Estimates for ideal, clean interfaces

ML-estimated r2SCAN+rVV10 run on L12 VIr₃(100) deposited on hexagonal Ti₂GaC(0001) finished: work of separation = 6.4 J/m²
ML-estimated r2SCAN+rVV10 run on orthorhombic IrSi(010) deposited on bcc Nb(111) finished: work of separation = 4.6 J/m²
ML-estimated r2SCAN+rVV10 run on perovskite CaSnO₃(001) deposited on rutile CoF₂(100) finished: work of separation = 2.1 J/m²
ML-estimated r2SCAN+rVV10 run on orthorhombic P₂O₅(100) deposited on cubic Lu₂Ti₂O₇(110) finished: work of separation = 0.4 J/m²
ML-estimated r2SCAN+rVV10 run on cubic MgAl₂O₄(110) deposited on half-Heusler LiAlGe(110) finished: work of separation = 1.6 J/m²
ML-estimated r2SCAN+rVV10 run on cubic Fe(100) deposited on orthorhombic OsP₂(010) (remark: this method failed a lab check: work of separation) finished: work of separation = 3.7 J/m²
ML-estimated r2SCAN+rVV10 run on C2/c Pd5B2(100) on Pm-3m Sr3BiN(100) (remark: this method failed a lab check: work of separation) finished: work of separation = 1.7 J/m²
ML-estimated r2SCAN+rVV10 run on P-3m1 La2O2S(0001) on P63/mmc GaS(0001) finished: work of separation = 0.3 J/m²
ML-estimated r2SCAN+rVV10 run on cuprite Cu₂O(111) deposited on orthorhombic Li₂PdO₂(011) finished: work of separation = 1.2 J/m²
ML-estimated r2SCAN+rVV10 run on Na(110) on a B-terminated NbB₂(0001) substrate (remark: this method has passed no lab check, and failed one on pairs that react) finished: work of separation = 1.9 J/m²
ML-estimated r2SCAN+rVV10 run on cubic C(110) deposited on cubic FeSi(110) finished: work of separation = 4.2 J/m²
ML-estimated r2SCAN+rVV10 run on cubic ZnSe(111)B deposited on rhombohedral Ba₂NF(01-12) finished: work of separation = 1.5 J/m²